Estimated by a model fitted to DFT

estimated HSE06 predicts that a nearest-neighbor pair of a H_i interstitial and Zn substituting for C in 4H-SiC (remark: shallow levels aren't counted) has a +1/0 transition level relative to the CBM (downward) of 2.46 eV.
ML-HSE06 gives a W_Al substitution beside Li at an Al site in rhombohedral LaAlO3 in R-3c (remark: shallow levels aren't counted) a distance of the 0/-1 level below the conduction band of 1.53 eV.
estimated HSE06 predicts that a complex of scandium replacing an aluminum atom and an extra, interstitial nickel atom in α-Al2O3 (remark: shallow levels aren't counted) has a +1/0 level below the conduction band minimum of 3.86 eV.
ML-predicted DFT-HSE06 gives the complex formed by a Lu-on-Hf substitution and interstitial vanadium in hafnium oxide in Pca21 (remark: shallow levels aren't counted) a (+1/0) level's depth below the conduction band minimum of 2.61 eV.